compound	functional	remark	refractive index n at λ = 633 nm
a-Al2O3–P2O5–Nb2O5 (38 mol% Al2O3, 33 mol% P2O5, 29 mol% Nb2O5)	ML-r2SCAN with HSE06's shift	a learned potential made the glass; this method failed a lab check	1.728
amorphous Ti61Zr31Pb8 oxide	ML-r2SCAN with HSE06's shift	a learned potential made the glass; this method failed a lab check	2.350
a-SiO2-ZrO2 (molar ratio 67:33)	ML-r2SCAN with HSE06's shift	a learned potential made the glass; this method failed a lab check	1.672
a-ZnO–In2O3–GeO2 (51.2 mol% ZnO, 25 mol% In2O3, 23.8 mol% GeO2)	ML-r2SCAN with HSE06's shift	a learned potential made the glass; this method failed a lab check	2.028